Surrogate-model predictions

The As_Si–Hf_Si pair in alpha-quartz SiO₂ (space group No. 154) was studied in surrogate hybrid DFT (HSE06), where its Eb (energy released on pairing) for (As_Si-Hf_Si)⁺ formed from As_Si⁺ + Hf_Si⁰ equals 0.26 eV.
Within surrogate hybrid DFT (HSE06), the Re_Ga–Cᵢ pair in beta-Ga₂O₃ (remark: shallow levels aren't counted) is found to have an E(+/2+) - E_VBM of 2.74 eV.
The Te_O–Y_Hf pair in monoclinic HfO₂ was studied in surrogate hybrid DFT (HSE06) (remark: shallow levels aren't counted), where its E_CBM - E(+/3+) equals 4.14 eV.
The Sn_Hf–Feᵢ pair in zircon-type HfSiO₄ was studied in estimated hybrid DFT (HSE06) (remark: shallow levels aren't counted), where its E(2+/3+) - E_VBM equals 1.46 eV.
Within ML-hybrid DFT (HSE06), the Sn_Si–Naᵢ pair in beta-Si₃N₄ (remark: shallow levels aren't counted) is found to have an E_CBM - E(-/+) of 2.36 eV.
Si on Ga's site next to Ti on Ga's site in wurtzite GaN (space group P63mc) was studied in surrogate hybrid DFT (HSE06), where its Eb (energy released on pairing) for (Si_Ga-Ti_Ga)⁺ formed from Si_Ga⁺ + Ti_Ga⁰ equals 0.08 eV.
The Ca_Sr–Nb_Sr pair in antiferrodistortive TiSrO₃ was studied in ML-predicted hybrid DFT (HSE06) (remark: shallow levels aren't counted), where its E(+/2+) - E_VBM equals 2.8 eV.
Within ML-estimated DFT (r2SCAN), vacancy-mediated calcium diffusion on the silicon sublattice in diamond-cubic Si (space group No. 227) (-1 charge state) is found to have a migration barrier of 2.48 eV.
Tantalum interstitial migration in tetragonal ZrO₂ (space group No. 137) (+2 charge state) was studied in ML-DFT (r2SCAN), where its migration barrier equals 1.89 eV.
Within estimated hybrid DFT (HSE06), the nickel interstitial adjacent to the vanadium interstitial in 4H-SiC is found to have an Eb (energy released on pairing) for (Niᵢ-vanadiumᵢ)⁺ formed from Niᵢ⁰ + vanadiumᵢ⁺ of 0.94 eV.
Within surrogate hybrid DFT (HSE06), the Si_Al–Naᵢ pair in wurtzite AlN is found to have an Eb (energy released on pairing) for neutral defects of 1.59 eV.
The In_Ga–Sc_Ga pair in cubic GaAs was studied in ML-estimated hybrid DFT (HSE06), where its Eb (energy released on pairing) for (In_Ga-Sc_Ga)⁰ formed from In_Ga⁰ + Sc_Ga⁰ equals -0.01 eV.
The Al_Ga–F_Sb pair in zinc-blende GaSb was studied in estimated hybrid DFT (HSE06), where its Eb (energy released on pairing) for (Al_Ga-F_Sb)²⁺ formed from Al_Ga⁰ + F_Sb²⁺ equals 0.37 eV.
The Cu_La–Hf_La pair in hexagonal La₂O₃ (space group No. 164) was studied in ML-hybrid DFT (HSE06) (remark: shallow levels aren't counted), where its E(0/+) - E_VBM equals 1.46 eV.
The Nb_In–Oᵢ pair in bixbyite In₂O₃ (space group No. 206) was studied in surrogate hybrid DFT (HSE06), where its Eb (energy released on pairing) for neutral defects equals 2.58 eV.
Within surrogate hybrid DFT (HSE06), the Cl_Te–Se_Te pair in zinc-blende ZnTe (remark: shallow levels aren't counted) is found to have an E(-/+) - E_VBM of 1.76 eV.